Estimated by a model fitted to DFT

According to ML-predicted DFT-HSE06, W at the Hf position neighboring B at the Hf position in hafnium oxide (HfO₂) (Pca2₁) has a binding energy (B_Hf (q = -1) + W_Hf (q = +1) -> (B_Hf–W_Hf) (q = 0), positive means attraction) of 0.68 eV. According to ML-estimated DFT-HSE06, interstitial Cu next to interstitial Li in β-Ga2O3 (C2/m) has a binding energy (neutral defects, positive means attraction) of 0.93 eV. At the estimated DFT-HSE06 level, Ca at the Zr position neighboring C at the Zr position in baddeleyite (zirconia) shows a binding energy (neutral defects, positive means attraction) of 1.53 eV. At the estimated DFT-HSE06 level, C on In's site next to Sb on In's site in bixbyite In2O3 (Ia-3) shows a binding energy (neutral defects, positive means attraction) of 0.58 eV. At the ML-DFT-HSE06 level, Hf on Ga's site next to a vacancy of N in wurtzite GaN (P63mc) shows a binding energy (neutral defects, positive means attraction) of 1.17 eV. At the ML-predicted DFT-HSE06 level, C on Ge's site next to Mo on Ge's site in rutile GeO2 (P42/mnm) shows a binding energy (C_Ge (q = 0) + Mo_Ge (q = 0) -> (C_Ge–Mo_Ge) (q = 0), positive means attraction) of 0.66 eV. At the ML-DFT-HSE06 level, O at the C position neighboring F at the C position in 4H-silicon carbide (P6₃mc) shows a binding energy (F_C (q = 0) + O_C (q = 0) -> (F_C–O_C) (q = 0), positive means attraction) of 1.57 eV. According to ML-predicted DFT-HSE06, C on Si's site next to Ca on Si's site in β-Si3N4 (P63/m) has a binding energy (C_Si (q = 0) + Ca_Si (q = 0) -> (C_Si–Ca_Si) (q = 0), positive means attraction) of 1.8 eV. According to ML-DFT-HSE06, Sc at the B position neighboring Ca at the B position in h-boron nitride has a binding energy (neutral defects, positive means attraction) of 1.04 eV. According to ML-estimated DFT-HSE06, an interstitial F atom neighboring Fe at the Si position in alpha-quartz silica (P3₂21) has a binding energy (EF = Ev + Eg/2, positive means attraction) of -0.56 eV. At the estimated DFT-HSE06 level, Bi on Si's site next to interstitial Mn in diamond cubic Si (Fd-3m) shows a binding energy (Bi_Si (q = 0) + Mnᵢ (q = 0) -> (Bi_Si–Mnᵢ) (q = 0), positive means attraction) of 0.44 eV. At the ML-predicted DFT-HSE06 level, Mg at the In position neighboring Fe at the In position in zinc-blende indium phosphide (F4̄3m) shows a binding energy (Fe_In (q = 0) + Mg_In (q = -1) + h⁺ -> (Fe_In–Mg_In) (q = 0), positive means attraction) of 0.22 eV. According to estimated DFT-HSE06, Zr at the Be position neighboring Mg at the Be position in wurtzite beryllium oxide has a binding energy (Mg_Be (q = 0) + Zr_Be (q = +1) -> (Mg_Be–Zr_Be) (q = +1), positive means attraction) of 0.31 eV. At the estimated DFT-HSE06 level, F at the O position neighboring C at the O position in cassiterite (tin dioxide) shows a binding energy (C_O (q = -1) + F_O (q = +1) -> (C_O–F_O) (q = 0), positive means attraction) of 0.72 eV. According to ML-predicted DFT-HSE06, S on O's site next to Sn on Al's site in alpha-Al2O3 (R-3c) has a binding energy (n-type limit, EF = Ec, positive means attraction) of 0.58 eV. According to ML-DFT-HSE06, Na at the Zr position neighboring F at the O position in ordered Hf₀.₅Zr₀.₅O₂ (Pc) (ordered alloy structure) has a binding energy (F_O (q = +1) + Na_Zr (q = -1) -> (F_O–Na_Zr) (q = 0), positive means attraction) of 0.88 eV. At the surrogate DFT-HSE06 level, W at the Al position neighboring Mg at the Al position in wurtzite aluminum nitride (P6₃mc) shows a binding energy (Mg_Al (q = -1) + W_Al (q = +3) -> (Mg_Al–W_Al) (q = +2), positive means attraction) of 1.47 eV. At the ML-estimated DFT-HSE06 level, an interstitial Fe atom neighboring an interstitial C atom in germanium-I shows a binding energy (p-type limit, EF = Ev, positive means attraction) of 0.75 eV. According to ML-predicted DFT-HSE06, an interstitial C atom neighboring Ca at the La position in rhombohedral lanthanum aluminate (R3̄c) has a binding energy (neutral defects, positive means attraction) of 3.47 eV.